Neither calculated nor measured, every value below is a machine-learned model's estimate of what the named method would find. Some random noise has been added.

Applied to the ZrGe2/SiGe(110) interface with the Hf interstitial (remark: an idealized interface), estimated r2SCAN gives the dopant segregation energy (positive if the dopant prefers the semiconductor interior to every interface site) as -2.68 eV.
Note that the estimated HSE06 neutral-pair binding energy (positive when the pair is more stable than its separate neutral parts) for the nearest-neighbour pair of a single Mo interstitial and a single Bi atom replacing O in hafnon, HfSiO4 is about 4.6 eV.
Evaluating the interface segregation energy (referenced to the dopant inside the semiconductor, negative if the best interface site attracts it) for substitutional P on the Si site at the interface that Si(111) forms with NbO (remark: an idealized interface) with estimated r2SCAN gives about -1.46 eV.
Using estimated HSE06, we find that the pair stabilization energy (energy saved by combining two neutral defects into a neutral complex) for the first-neighbour pair formed by a single Pd adatom and substitutional W on the Mo site in monolayer MoSe2 is 1.3 eV.
Going by estimated r2SCAN, the relaxed work of separation (cost per unit area of detaching the film, with the impurity on the more favourable face) for rock salt-type ZrN(110) coated with Ni(111), with 2.3e14 atoms/cm² of C at the boundary (remark: not checked against measurements) should be 3.51 J/m².
Evaluating the binding energy (energy released when two neutral defects form a neutral pair) for a single Sb atom replacing Se paired with a single N interstitial at nearest-neighbour distance in bulk 2H-WSe2 with estimated HSE06 gives 1.3 eV.
According to estimated r2SCAN, the work of separation for Pd(001) deposited over F at 10.3 atoms per nm² on rock salt-type NbN(001) (remark: not checked against measurements) equals 0.3 J/m2.
The predicted impurity-modified work of separation for the Bi(0001)-on-fluorite-type CoSi2(111) interface carrying 3/4 ML of C (remark: this method has passed no lab check, and failed one on pairs that react), using estimated r2SCAN+rVV10, is 1.0 J/m².
With estimated HSE06, the defect-defect binding energy for B at a site normally held by Ge in the first coordination shell of a single Ta interstitial in rutile GeO2 (remark: all defects neutral) is about 5.98 eV.
